Values estimated by a neural network for possibly hypothetical materials (not calculations)

ML-r2SCAN meta-GGA run on Hf5Mg6Re3Ir4Ru4 in R3, rhombohedral finished: mean atomic volume = 16 Å³/atom
ML-r2SCAN meta-GGA run on SrInZn in C2/m, monoclinic finished: second-order elastic constant C33 = 69 GPa